crystal; method; unrelaxed work of separation W_sep [J/m2]
Ag (110)/monolayer WSSe (Se side down) junction; ML-r2SCAN+rVV10; 0.67
monolayer BiOCl on Al(100); ML-r2SCAN+rVV10; 0.23
Pt (110)/monolayer MoTe2 junction; ML-r2SCAN+rVV10; 1.77
monolayer SnS on TaS2; ML-r2SCAN+rVV10; 0.44
Nb2CS2/monolayer GaSe junction; ML-r2SCAN+rVV10; 0.28
Ta (110)/monolayer MoS2 junction; ML-r2SCAN+rVV10; 2.43
TiC (100)/monolayer MoSi2N4 junction; ML-r2SCAN+rVV10; 0.39
Pt (110)/monolayer InSe junction; ML-r2SCAN+rVV10; 1.31
monolayer Sb2Te3 on Fe(110); ML-r2SCAN+rVV10; 2.26
IrO2 (110)/monolayer WSi2N4 junction; ML-r2SCAN+rVV10; 0.55
Tl (0001)/monolayer GaTe junction; ML-r2SCAN+rVV10; 0.37
Au (111)/monolayer α-In2Se3 (tetrahedral In down) junction; ML-r2SCAN+rVV10; 0.51